Estimates, from a fitted model

Columns: ML-estimated total thermal conductivity [W/m·K]; ML-estimated formation energy [eV/atom]; ML-estimated Debye temperature [K]; ML-estimated hardness [GPa]
ErSP: 3.33 -1.7 350 4.84
Sm$_3$Fe$_5$S$_{12}$ (#230): 2.31 -1.2 310 3.02
MgZrPt3: 18.8 -1.0 260 5.2
PdGe$_2$: 24.6 -0.34 260 4.72
Sn0.99Si0.01: 48.5 -0.04 200 0.82
YbCa$_2$Sb$_2$: 1.79 -1.2 220 2.83
Rh$_3$Ga$_5$O$_{12}$: 6.6 -1.8 520 14.3
SrAl2GeS6: 1.09 -1.3 310 4.81
CaSrF$_4$: 4.36 -4.2 420 1.61
Ce$_{0.98}$Sb$_{0.02}$Co$_{1.85}$As$_2$ (#139): 4.52 -0.78 310 5.00
Ba2VZn2O5: 1.93 -2.4 360 6.4
Cd$_{0.43}$Zn$_{0.57}$Te: 2.52 -0.54 190 0.94
CrRuSb: 6.5 -0.16 330 5.7
FeNiBO$_4$: 7.0 -1.9 600 9.9
Na$_{0.8}$K$_{0.2}$Cl: 3.81 -2.2 290 0.192
CuCo$_{1.05}$Sn$_{0.95}$S$_4$ (#227): 2.00 -0.53 320 3.64
HoSbPd: 2.68 -1.2 270 4.84
Co3Sn2O6: 4.96 -1.5 400 7.6
AlZn$_5$Ga$_6$AgSe$_{16}$: 1.60 -0.80 250 3.08
AgBiO$_2$: 1.75 -0.8 190 2.32
cadmium tin nitride (#122): 31.9 0.06 360 7.0
PH$_6$BrO$_4$: 1.13 -1.1 260 0.76
K$_{0.2}$Cs$_{0.8}$Cl: 0.69 -2.3 170 0.236
AgLiO: 2.94 -1.1 270 2.48